Formula  Symmetry  Method  Remark  Result
Co (10-10)/single-layer ZrS2 junction  -  ML-r2SCAN+rVV10 with HSE06 band edges  this method failed a lab check  n-type barrier height 0.5 eV
InSnS3  No. 162  ML-r2SCAN+rVV10  without LO-TO splitting  highest optical phonon frequency at Γ 342 cm^-1
Ru2Ir(0 0 1) surface  No. 63  ML-DFT-r2SCAN  -  Ead of H using r²SCAN -0.7 eV
TlVO2(TeO3)  No. 33  ML-HSEsol  -  predicted energy band gap 3.5 eV
Pt2B (0001)/hexagonal GaN (10-10) contact  -  ML-r2SCAN+rVV10 with HSE06 band edges  this method failed a lab check  n-type barrier height 1.5 eV
NbRh3 (110)/ZnO (11-20) contact  -  ML-r2SCAN+rVV10 with HSE06 band edges  this method failed a lab check  n-type barrier height 0.1 eV
TaC (100)/single-layer MoSe2 junction  -  ML-r2SCAN+rVV10 with HSE06 band edges  this method failed a lab check  n-type barrier height 0.3 eV
Sr3Ag6Cd5  No. 1  ML-DFT-r2SCAN  -  predicted energy band gap 0.0 eV
GaN/a-N2O5 interface  -  ML-r2SCAN with hybrid band edges  a learned potential made the glass; this method failed a lab check  CBO (N2O5 relative to GaN) 2.7 eV
AlGeSe(11-26) surface  No. 166  ML-r2SCAN+rVV10  -  γ_surf 0.9 J/m^2
GaN/a-Ge0.7P0.3O1.13N0.48 interface  -  ML-r2SCAN with hybrid band edges  a learned potential made the glass; this method failed a lab check  CBO (Ge0.7P0.3O1.13N0.48 relative to GaN) 1.8 eV
Zn (10-10)/single-layer SnSe2 junction  -  ML-r2SCAN+rVV10  -  work per unit area to rigidly separate the interface 0.6 J/m^2